A fitted model's guesses for known or invented materials

crystal	method	remark	threshold shift [V]
amorphous SiO2/HfO2 stack with an oxide layer whose cations are 75% gallium and 25% thorium	ML-DFT (r2SCAN)	a learned potential made the glass; this method failed a lab check; the HfO2 is largely crystalline	0.017
amorphous SiO2/HfO2 stack with an oxide layer whose cations are 75% gadolinium and 25% tellurium	ML-DFT (r2SCAN)	a learned potential made the glass; this method failed a lab check; the HfO2 is largely crystalline	-0.466